These calculated values have been blurred a little, so none is exact.

Within approximate r2SCAN, the charge-state transition level (0/1-) referenced to the VBM for the complex formed by C substituting for P and a P-on-In antisite in zinc-blende indium phosphide comes to about 1.33 eV.
Modelling Hf migration by the interstitial mechanism in ZnO (P63mc, wurtzite, charge +4) with approximate r2SCAN, one finds that the upper limit on E_mig for 3D diffusion is about 2.62 eV.
The charge-state transition level (0/1-) under the CBM for N on Si's site next to Sn on Si's site in diamond cubic Si (Fd-3m), according to approximate HSE06, is 0.03 eV.
The short answer is that the approximate r2SCAN energy of segregation to the interface from within In0.5Ga0.5As for N in place of As or P at the interface of In0.5Ga0.5As on InP(001) (1.43×10¹⁴ per cm²) is -0.11 eV.
The entry for Pt5Ga3 on diamond(110) (remark: this method failed its lab check) records the approximate r²SCAN with HSE06 band edges n-type SBH as about 4.3 eV.
Evaluating the binding energy E_b for (Ba_Hf–Cu_i)^{3-} from Ba_Hf^{2-} + Cu_i^{1-} (> 0 is attractive) for Ba on Hf's site next to interstitial Cu in monoclinic HfO2 (P21/c) with approximate r2SCAN gives -0.21 eV.
Applied to Cd on Ga's site next to interstitial H in zinc-blende GaP (F-43m), approximate r2SCAN gives the charge-state transition level (0/2-) referenced to the VBM as 1.61 eV.
Property: unrelaxed W_ad; system: a-HfSiO4 with a crystalline Cu3Ta overlayer (remark: a learned potential made the glass); approximate r2SCAN value: about 1.2 J m⁻².
Entry for an indium oxybromide/indium monoselenide heterobilayer (remark: this method failed a lab check: barrier for holes): approximate r²SCAN+rVV10 with HSE06 band edges valence band lineup (bottom layer measured from the top layer) = 1.38 eV.
